orthorhombic AuSn$_{4}$(110) on monoclinic ScTaO$_{4}$(11$\bar{1}$), fit 2 was studied in ML-r2SCAN+rVV10 with HSE06 band edges (remark: this method failed a lab check), where its Schottky barrier Φ$_{n}$ equals 1.47 eV.

BaVF7 (P21/m) was studied in ML-DFT-r2SCAN, where its compression modulus equals 40.7 GPa.

Within ML-DFT-r2SCAN, H6 K1 Rh1 Sr1 (F$\bar{4}$3m) is found to have a hole eff. mass of 32.4 m0.

Au1 Ba1 Pd3 (P2$_{1}$/m) was studied in ML-DFT-r2SCAN, where its plasma energy ħω_p equals 2.90 eV.

Within ML-r2SCAN with HSE06 band edges, In vacancy in AuInGeSe4 (I-4) (in the growth that favours it most) (remark: further charges may be stable) is found to have a formation energy (E$_{F}$ = E$_{g}$/2) of 1.59 eV.

Within ML-DFT-r2SCAN, LaCo2Sn2 (C2/m) is found to have a compression modulus of 76 GPa.

Ga24 O48 Sn1 Tc1 Ti4 (C2) was studied in ML-DFT-r2SCAN, where its modulus of rigidity (G) equals 73 GPa.

Within ML-DFT-r2SCAN, the (11$\bar{1}$) facet of B6 Ga4 Nb3 Ta2 Ti5 (Pm) is found to have a surface energy σ of 2.63 J/m^2.

The (132) facet of B1 Co1 Fe2 (I$\bar{4}$) was studied in ML-RPBE, where its DFT (RPBE) adsorption energy for N* equals -0.68 eV.

Within ML-r2SCAN+U, the (110) facet of Ca3 Fe8 La4 O30 Sr9 (P1) is found to have a surface energy σ of 1.13 J/m^2.

Within ML-r2SCAN with HSE06 band edges, a Hf-for-Sn substitution in Ba2 Sn1 (Pnma) (at the allowed chemical potentials that minimize its formation energy) (remark: further charges may be stable) is found to have a formation energy (E$_{F}$ = E$_{g}$/2) of 1.90 eV.

The (101) facet of As2 Mn2 Sr1 (Pnma) was studied in ML-RPBE, where its RPBE adsorption energy of OH equals -1.04 eV.

S2 Sc1 (P$\bar{1}$) was studied in ML-r2SCAN+rVV10, where its effective mass of electrons equals 0.75 m0.

Within ML-DFT-r2SCAN, Ag4 Ir1 La1 Pt1 (P2/m) is found to have a predicted E$_{g}$ of 0.00 eV.

Ag in dilute solid solution in tungsten (W) was studied in ML-DFT-r2SCAN, where its ΔH$_{sol}$ (elemental solute reference) equals 2.68 eV.

Cr1 Li1 O6 Si2 (P2$_{1}$/c) was studied in ML-r2SCAN+U, where its modulus of rigidity (G) equals 78 GPa.